Neural-network predictions for possibly hypothetical materials

[ML-HSE06 + SOC] Si₀.₃₁₂₅Ge₀.₆₂₅Sn₀.₀₆₂₅/Ge heterojunction grown on Si(001) (remark: this method failed a lab check): hole barrier from the first layer into the second = -0.17 eV
[ML-HSE06 + SOC] GaAs0.5Sb0.5/Hg0.0625Zn0.8125Mg0.125Te on AlAs(001) (remark: this method failed a lab check): hole barrier from the first layer into the second = 0.31 eV
[ML-HSE06 + SOC] GaAs₀.₃₇₅Sb₀.₆₂₅/Al₀.₈₁₂₅Ga₀.₁₈₇₅As heterojunction grown on GaAs(001) (remark: this method failed a lab check): hole barrier from the first layer into the second = 1.30 eV
[ML-HSE06 + SOC] In0.5Ga0.5P/In0.25Ga0.75P on GaP0.6875Sb0.3125(001) (remark: this method failed a lab check): hole barrier from the first layer into the second = -0.08 eV
[ML-HSE06 + SOC] Zn₀.₅Mg₀.₅S₀.₃₇₅Se₀.₆₂₅/In₀.₃₇₅Al₀.₆₂₅P heterojunction grown on GaAs(001) (remark: this method failed a lab check): hole barrier from the first layer into the second = -0.80 eV
[ML-HSE06 + SOC] Zn0.0625Mg0.9375S0.0625Se0.9375/Zn0.75Mg0.25Te on InAs(001) (remark: this method failed a lab check): hole barrier from the first layer into the second = -1.45 eV
[ML-HSE06 + SOC] In₀.₁₈₇₅Al₀.₃₁₂₅Ga₀.₅As/Al₀.₂₅Ga₀.₇₅As₀.₀₆₂₅Sb₀.₉₃₇₅ heterojunction grown on In₀.₅Al₀.₅As(001) (remark: this method failed a lab check): hole barrier from the first layer into the second = -0.78 eV
[ML-HSE06 + SOC] Al₀.₁₂₅Ga₀.₈₇₅P₀.₅Sb₀.₅/Si heterojunction grown on Ge(110) (remark: this method failed a lab check): hole barrier from the first layer into the second = 0.43 eV
[ML-HSE06 + SOC] In₀.₃₁₂₅Ga₀.₆₈₇₅As/In₀.₁₂₅Al₀.₈₇₅As₀.₂₅Sb₀.₇₅ heterojunction grown on In₀.₁₂₅Al₀.₈₇₅Sb(001) (remark: this method failed a lab check): hole barrier from the first layer into the second = 0.17 eV
[ML-HSE06 + SOC] ZnS/Al₀.₈₇₅Ga₀.₁₂₅As₀.₉₃₇₅Sb₀.₀₆₂₅ heterojunction grown on GaAs(001) (remark: this method failed a lab check): hole barrier from the first layer into the second = -1.18 eV
[ML-HSE06 + SOC] In₀.₆₈₇₅Al₀.₃₁₂₅As₀.₈₁₂₅P₀.₁₈₇₅/AlAs₀.₅₆₂₅Sb₀.₄₃₇₅ heterojunction grown on Cd₀.₁₂₅Mg₀.₈₇₅Se(110) (remark: this method failed a lab check): hole barrier from the first layer into the second = -0.18 eV
[ML-HSE06 + SOC] Zn₀.₁₂₅Cd₀.₈₇₅S₀.₅Te₀.₅/In₀.₆₂₅Ga₀.₃₇₅As heterojunction grown on InAs(110) (remark: this method failed a lab check): hole barrier from the first layer into the second = -0.57 eV